Estimates from a network trained on simulations for known or invented materials (not calculations)

Y2CaMoN4 [Pmn2_1, No. 31] by ML-DFT (r2SCAN) => estimated dE_g^dir/d ln V 0.4 eV
NbSI3 [C2, No. 5] by ML-r2SCAN+rVV10 => estimated dE_g^dir/d ln V 1.0 eV
Sr2NBr [R-3m, No. 166] by ML-DFT (r2SCAN) => estimated dE_g^dir/d ln V 1.7 eV
Ge10H9ClO2 [P-1, No. 2] by ML-r2SCAN+rVV10 => estimated dE_g^dir/d ln V 1.6 eV